# ML estimates for materials that may not exist (not first-principles results)

Within ML-DFT-HSE06, the (110) surface of YMoN3 (C2/c) (from the bulk band edges) is found to have a VBM depth below vacuum of 6.3 eV.

the Rb2PaAl2F13(201) surface (P2_12_12_1, #19) (from the bulk band edges) was studied in ML-DFT-r2SCAN, where its VBM depth below vacuum equals 9.6 eV.

Within ML-r2SCAN+U, the NaMnAsO4(001) surface (Cmcm, #63) (from the bulk band edges) is found to have a VBM depth below vacuum of 5.2 eV.

Within ML-r2SCAN+U, the Tl5V3O12(101) surface (I-42m, #121) (from the bulk band edges) is found to have a VBM depth below vacuum of 6.1 eV.

Within ML-DFT-HSE06, the SiTeS4(100) surface (C222_1, #20) (from the bulk band edges) is found to have a VBM depth below vacuum of 6.4 eV.

The (110) surface of NdVO3 (Pbcn) (from the bulk band edges) was studied in ML-r2SCAN+U (remark: 4f levels left out), where its VBM depth below vacuum equals 3.9 eV.

The (110) surface of Ca2SnO4 (Pnma) (from the bulk band edges) was studied in ML-DFT-HSE06, where its VBM depth below vacuum equals 7.2 eV.

the RbHgF5(100) surface (C2/m, #12) (from the bulk band edges) was studied in ML-DFT-HSE06, where its VBM depth below vacuum equals 9.0 eV.

Within ML-DFT-HSE06, the K4Mo2O6Se2·3H2O(001) surface (C2/c, #15) (from the bulk band edges) is found to have a VBM depth below vacuum of 6.7 eV.

Within ML-DFT-HSE06, the Rb2(OH)Cl(012) surface (P2_1/m, #11) (from the bulk band edges) is found to have a VBM depth below vacuum of 5.8 eV.

the Pb5Ti5O14(110) surface (C2/c, #15) (from the bulk band edges) was studied in ML-DFT-HSE06, where its VBM depth below vacuum equals 3.8 eV.

the Bi2Cu2O5(100) surface (I4_132, #214) (from the bulk band edges) was studied in ML-DFT-r2SCAN, where its VBM depth below vacuum equals 4.9 eV.